Neither calculated nor measured, every value below is a machine-learned model's estimate of what the named method would find. Some random noise has been added.

Using estimated DFT-r2SCAN, we find that the work of separation for Sb (0001) in contact with S-terminated Ti2SC (0001) (211 MAX type) across an interface containing 2.8e14 atoms/cm² of B (remark: not checked against measurements) is 0.06 J/m2.
For an overlayer of Sb (0001) on Re-terminated ReB2 (0001) (rhenium diboride type) with Cl at 10.3 atoms per nm² at the buried interface (remark: this method has passed no lab check, and failed one on pairs that react), the estimated r2SCAN+rVV10 relaxed adhesion energy (work per area to split the interface, minimized over which surface keeps the impurity) is 0.4 J/m2.
In this work, the relaxed separation work for the Ir (001)/LiTaO3 (10-10) (lithium niobate type) boundary decorated with 7.1e14 N atoms per square centimetre (remark: not checked against measurements) at the estimated DFT-r2SCAN level is 0.15 J/m2.
The work of separation after relaxation obtained with estimated r2SCAN+rVV10 for Cu (111) on Ni2Si (210) (Co2Si type) with S impurities at 9.7e14 cm⁻² where the two meet (remark: this method has passed no lab check, and failed one on pairs that react) is about 1.8 J/m2.
Estimated r2SCAN+rVV10 | the interface between Ru (0001) and In2O3 (0001) (corundum structure) containing a sheet density of 3.8e14 B atoms per cm² (remark: this method failed a lab check: a work of adhesion's change between two substrates) | relaxed separation energy per unit area | 2.6 J/m2
We report the estimated r2SCAN+rVV10 relaxed separation work (lower of the values for leaving the impurity on the film or on the substrate) for Pb (001) on TiO2-terminated SrTiO3 (001) (cubic perovskite type) with S at 1.89 monolayer coverage where the two meet (remark: this method failed a lab check: a work of adhesion's change between two substrates) as about 0.4 J/m2.
